Calculated results with some random noise added

{"compound": "sinoite (Si2N2O)", "system": "one F atom in place of a host O atom and the F-on-O substitution on neighbouring sites", "method": "approximate HSE06", "binding energy (positive if they attract) (F_O(-1) + F_O(-1) → F_O–F_O(-2)) [eV]": 0.04}
{"compound": "monoclinic HfO2", "system": "extra Cu atom between lattice sites directly beside one N atom in place of a host O atom", "method": "approximate HSE06", "remark": "N_O–Cu_i(+5) may not be converged; the host may rearrange around N_O(+3)", "binding energy of the pair in charge state +5 [eV]": -1.31}
{"compound": "quartz (SiO2)", "space_group": "P3221", "system": "F on O's site next to a vacancy of O", "method": "approximate HSE06", "remark": "F_O–v_O(+3) may not be converged", "binding energy for F_O(+1) + v_O(+2) → F_O–v_O(+3) [eV]": -0.73}
{"compound": "wurtzite GaN", "system": "Ca on Ga's site next to interstitial Ga", "method": "approximate HSE06", "charge-neutral pair binding energy [eV]": 4.24}
{"compound": "4H-SiC", "system": "nearest-neighbor pair of interstitial C and substitutional As on the Si sublattice", "method": "approximate HSE06", "binding energy for As_Si(+1) + C_i(+1) → As_Si–C_i(+2) [eV]": -0.75}
{"compound": "c-Si", "system": "one B atom in place of a host Si atom adjacent to In on the Si sublattice", "method": "approximate HSE06", "energy lowering upon pairing, B_Si(-1) + In_Si(0) → B_Si–In_Si(-1) [eV]": 0.08}
{"compound": "zinc-blende BAs", "system": "empty B lattice site adjacent to an extra H atom between lattice sites", "method": "approximate HSE06", "neutral binding energy [eV]": 2.34}
{"compound": "alpha-Al2O3", "system": "Cl on O's site next to Ga on Al's site", "method": "approximate HSE06", "binding energy in the neutral charge state [eV]": 1.75}